# Estimates from a network trained on simulations for possibly hypothetical materials

compound, space group, case, theory, remark, trap level E_t − E_v (0/−) [eV]
BaLaAuSeS2, Cmcm, N replacing Se, ML-HSE06, further charges may be stable, 0.51
SiSe2, P2_1/c, Cl replacing Se, ML-HSE06, further charges may be stable, 2.22
GeSe2, P21/c, B on Ge's site, ML-HSE06, further charges may be stable, 0.70
GaAl3N4, Pm, Mg replacing Al, ML-r2SCAN with HSE06 band edges, further charges may be stable, 0.84
Ba2In5P5, Pnma, C replacing P, ML-r2SCAN+rVV10 with HSE06 band edges, further charges may be stable, 0.02
SmBe2ScS5, Cmc2_1, N replacing Be, ML-r2SCAN with HSE06 band edges, further charges may be stable; 4f levels left out, 1.18
CdIn2Se4, I-42m, La on Cd's site, ML-r2SCAN+rVV10 with HSE06 band edges, further charges may be stable, 1.92
IrPS, P2_13, F replacing S, ML-HSE06, further charges may be stable, 2.35
In3AlP4, P-43m, Mg replacing Al, ML-HSE06, further charges may be stable, 0.07
strontium vanadate fluorapatite (Sr5V3O12F), -, H interstitial defect, ML-r2SCAN with HSE06 band edges, further charges may be stable, 4.82
AgC6F5, Cmcm, Ir on F's site, ML-r2SCAN+rVV10 with HSE06 band edges, further charges may be stable, 2.34
HgMg2S3, Cc, Li replacing Mg, ML-r2SCAN+rVV10 with HSE06 band edges, further charges may be stable, 0.71
AgSnSbO5, C2/c, antisite Sn on the Sb sublattice, ML-HSE06, further charges may be stable, 0.53
SrCa4P8, C2/m, Ti on P's site, ML-HSE06, further charges may be stable, 1.22
CaIr2O4, Pbcm, vacant O site, ML-r2SCAN with HSE06 band edges, further charges may be stable, 1.52
CoP3 skutterudite, -, vacant Co site, ML-r2SCAN with HSE06 band edges, further charges may be stable, 0.00
ZrO2, P21/c, Ba on Zr's site, ML-r2SCAN with HSE06 band edges, further charges may be stable, 1.01
AsHS2, Cc, Al replacing H, ML-HSE06, further charges may be stable, 2.37
Al3O3N, R-3m, Ag replacing Al, ML-HSE06, further charges may be stable, 1.91
Y2Te3, Fddd, Zr replacing Y, ML-r2SCAN+rVV10 with HSE06 band edges, further charges may be stable, 1.36
Al2SeO5, Pnnm, Se interstitial, ML-HSE06, further charges may be stable, 3.68
Ag2Ga2TeSe3, C2, N on Te's site, ML-r2SCAN+rVV10 with HSE06 band edges, further charges may be stable, 0.03
K2Zn2O3, P2_1/c, vacant Zn site, ML-HSE06, further charges may be stable, 0.76
ScAl7O12, R-3, antisite O on the Sc sublattice, ML-DD-RSH-CAM, further charges may be stable, 3.89